ML estimates for known or invented materials:

At the ML-DFT (r2SCAN) level, tetragonal TiIr2Ru5 (I4/mmm) shows a rms Fermi velocity of 4.31 ×10⁵ m/s.
According to ML-DFT (r2SCAN), monoclinic Li5Si2B12 (C2) has a rms Fermi velocity of 5.33 ×10⁵ m/s.
At the ML-DFT (r2SCAN) level, cubic Pd7Sb (Fm-3m) shows a rms Fermi velocity of 2.17 ×10⁵ m/s.
At the ML-DFT (r2SCAN) level, rhombohedral YTiCo4Cu6Pd7 (R3m) shows a rms Fermi velocity of 3.61 ×10⁵ m/s.
At the ML-DFT (r2SCAN) level, ZrAuSn2 (P21/m) shows a rms Fermi velocity of 5.08 ×10⁵ m/s.
According to ML-DFT (r2SCAN), MgZrAuIn (P2/c) has a rms Fermi velocity of 5.29 ×10⁵ m/s.
According to ML-DFT (r2SCAN), Y2Fe2Ga3 (Cmmm) has a rms Fermi velocity of 3.51 ×10⁵ m/s.
At the ML-DFT (r2SCAN) level, RhSrIr2In (R-3m) shows a rms Fermi velocity of 2.98 ×10⁵ m/s.
According to ML-DFT (r2SCAN), orthorhombic Pt2VRu (Fmmm) has a rms Fermi velocity of 3.47 ×10⁵ m/s.
At the ML-DFT (r2SCAN) level, monoclinic WCr5Rh6 (P2/m) shows a rms Fermi velocity of 2.62 ×10⁵ m/s.
According to ML-DFT (r2SCAN), tetragonal LaMg2Ga2 (I4/mmm) has a rms Fermi velocity of 6.53 ×10⁵ m/s.
According to ML-DFT (r2SCAN), hexagonal U3Y3In2Ga (P-62m) has a rms Fermi velocity of 2.03 ×10⁵ m/s.
At the ML-DFT (r2SCAN) level, tetragonal La2Ni4ZnP3 (P-4m2) shows a rms Fermi velocity of 3.81 ×10⁵ m/s.
According to ML-DFT (r2SCAN), rhombohedral CaPdInGa (R3m) has a rms Fermi velocity of 7.54 ×10⁵ m/s.
According to ML-DFT (r2SCAN), tetragonal YMg4Pd15 (P4/mmm) has a rms Fermi velocity of 3.58 ×10⁵ m/s.
At the ML-DFT (r2SCAN) level, tetragonal NiPt2Rh (P4/mmm) shows a rms Fermi velocity of 5.04 ×10⁵ m/s.
According to ML-DFT (r2SCAN), Y6ZnB3CN (P4mm) has a rms Fermi velocity of 2.89 ×10⁵ m/s.
According to ML-DFT (r2SCAN), HfZrAl5Ga (P4/mmm) has a rms Fermi velocity of 7.30 ×10⁵ m/s.
According to ML-DFT (r2SCAN), orthorhombic Zr3Rh2Ru3 (Immm) has a rms Fermi velocity of 4.98 ×10⁵ m/s.
At the ML-DFT (r2SCAN) level, orthorhombic TaV4Ga3 (Immm) shows a rms Fermi velocity of 2.52 ×10⁵ m/s.
According to ML-DFT (r2SCAN), orthorhombic Pd3Au2Ga2 (Immm) has a rms Fermi velocity of 8.5 ×10⁵ m/s.
According to ML-DFT (r2SCAN), tetragonal TiAg2Co9 (P4/mmm) has a rms Fermi velocity of 3.75 ×10⁵ m/s.
According to ML-DFT (r2SCAN), rhombohedral Mo2MnFe3 (R-3m) has a rms Fermi velocity of 1.79 ×10⁵ m/s.
According to ML-r2SCAN+rVV10, La4SbNS2 (Cmcm) has a rms Fermi velocity of 3.07 ×10⁵ m/s.
According to ML-DFT (r2SCAN), orthorhombic La3Rh2P4 (Imm2) has a rms Fermi velocity of 3.44 ×10⁵ m/s.
At the ML-DFT (r2SCAN) level, ZrIrAg (P4/nmm) shows a rms Fermi velocity of 4.99 ×10⁵ m/s.
At the ML-DFT (r2SCAN) level, LaSrZn2Al (Imm2) shows a rms Fermi velocity of 3.99 ×10⁵ m/s.
At the ML-DFT (r2SCAN) level, cubic GaVRuAu (F-43m) shows a rms Fermi velocity of 3.12 ×10⁵ m/s.
At the ML-DFT (r2SCAN) level, La2TePt9 (P4/mmm) shows a rms Fermi velocity of 3.74 ×10⁵ m/s.
According to ML-DFT (r2SCAN), tetragonal V9Mo4Ru3Au8 (P4/mmm) has a rms Fermi velocity of 3.14 ×10⁵ m/s.
According to ML-DFT (r2SCAN), tetragonal Zn3CoTePd4 (P4/mmm) has a rms Fermi velocity of 5.26 ×10⁵ m/s.
According to ML-DFT (r2SCAN), orthorhombic AuAgRe (Pnma) has a rms Fermi velocity of 5.82 ×10⁵ m/s.